# Neural-network predictions for possibly hypothetical materials (not calculations)

Mg3 Ni1 O10 Sn3 (I4/mmm, #139) was studied in ML-HSE06 with spin-orbit coupling where it matters, over all directions, where its electron band mass equals 0.3 m_0.
CsYTeAu2S2 (P-1) was studied in ML-r2SCAN, where its electron band mass equals 0.5 m_0.
Rb3BiCd2O6 (C2/m) was studied in ML-r2SCAN, where its electron band mass equals 0.4 m_0.
Au7 Cu1 F48 Fr2 In7 (C2/m, #12) was studied in ML-r2SCAN, where its electron band mass equals 19 m_0.
Within ML-r2SCAN+rVV10, C₁₆H₁₂BrNO₂ (P1̄, #2) is found to have an electron band mass of 7 m_0.
C₁₄H₁₀Br₃NO₄ (C2, #5) was studied in ML-r2SCAN+rVV10, where its electron band mass equals 8 m_0.
Cs6CaF8 (R-3) was studied in ML-r2SCAN, where its electron band mass equals 0.5 m_0.
O7 Sr1 V2 Zn1 (P2₁2₁2, #18) was studied in ML-r2SCAN+U, where its electron band mass equals 7 m_0.
Within ML-r2SCAN+rVV10, Eu2 Se4 Si1 (P2₁/m, #11) is found to have an electron band mass of 0.6 m_0.
Within ML-r2SCAN+rVV10, GeBPb3S6 (Pmn21) is found to have an electron band mass of 0.6 m_0.
Within ML-r2SCAN+U, B2 Co3 Na4 O14 U2 (P1̄, #2) is found to have an electron band mass of 22 m_0.
Within ML-r2SCAN, N3 P1 Zr1 (Cc, #9) is found to have an electron band mass of 1.1 m_0.